Machine-learning estimates for materials that may not exist (not simulated directly).

We ran ML-r²SCAN on Si3Pt2Zn2Ge4 (Pmmm) and found that its mean interband ε2 from 800 to 2500 nm is 27.0.

When Ce5BiS4 (I4/mmm) is calculated with ML-r2SCAN+rVV10, the mean interband ε2 from 800 to 2500 nm is 17.6.

We ran ML-r²SCAN on La3Ru3Al (Cmcm) and found that its mean interband ε2 from 800 to 2500 nm is 40.0.

We ran ML-r²SCAN on Rh7Cu5 (C2/m) and found that its mean interband ε2 from 800 to 2500 nm is 88.7.

We ran ML-r²SCAN on LaZn2Zr8 (C2/m) and found that its mean interband ε2 from 800 to 2500 nm is 54.5.

We ran ML-r²SCAN on Al4Ga6Rh5Au5 (P1) and found that its mean interband ε2 from 800 to 2500 nm is 34.8.

When MgZrZn3Cu6Pt24 (P4/mmm) is calculated with ML-r²SCAN, the mean interband ε2 from 800 to 2500 nm is 56.6.

We ran ML-r²SCAN on PdP3 (Im-3) and found that its mean interband ε2 from 800 to 2500 nm is 22.1.

We ran ML-r²SCAN on MnSn4S8 (F-43m) and found that its mean interband ε2 from 800 to 2500 nm is 2.1.

When Pd2Zr2Ti (P4/mbm) is calculated with ML-r²SCAN, the mean interband ε2 from 800 to 2500 nm is 51.2.

We ran ML-r²SCAN on CaZnIn (P63/mmc) and found that its mean interband ε2 from 800 to 2500 nm is 23.3.

When NbMnRuSn (F-43m) is calculated with ML-r²SCAN, the mean interband ε2 from 800 to 2500 nm is 29.4.

When Al5Co3Ir3F (I4/mcm) is calculated with ML-r²SCAN, the mean interband ε2 from 800 to 2500 nm is 28.4.

We ran ML-r²SCAN on La3Y2Be4Sn3 (Cmcm) and found that its mean interband ε2 from 800 to 2500 nm is 24.8.

We ran ML-r²SCAN on Pd2AgBi (Fm-3m) and found that its mean interband ε2 from 800 to 2500 nm is 23.7.

When Y3Cu (Pmmn) is calculated with ML-r²SCAN, the mean interband ε2 from 800 to 2500 nm is 31.6.

When Pt8In2S (P4/mmm) is calculated with ML-r²SCAN, the mean interband ε2 from 800 to 2500 nm is 44.6.

When Y3Ag2Al (P4/mmm) is calculated with ML-r²SCAN, the mean interband ε2 from 800 to 2500 nm is 30.8.

When Ca2Sn4Bi2Pt7 (P-62m) is calculated with ML-r²SCAN, the mean interband ε2 from 800 to 2500 nm is 41.2.

When LiTi5Sb3 (P63/mcm) is calculated with ML-r2SCAN+rVV10, the mean interband ε2 from 800 to 2500 nm is 39.4.

When VZr12W3 (P4/mmm) is calculated with ML-r²SCAN, the mean interband ε2 from 800 to 2500 nm is 49.3.

When Ca3La2Ga10Si4Pd5 (P2/c) is calculated with ML-r²SCAN, the mean interband ε2 from 800 to 2500 nm is 32.6.

We ran ML-r²SCAN on YMg2Pd4Zn (R-3m) and found that its mean interband ε2 from 800 to 2500 nm is 29.7.

We ran ML-r²SCAN on Ta4PtZn2 (I4/mmm) and found that its mean interband ε2 from 800 to 2500 nm is 37.8.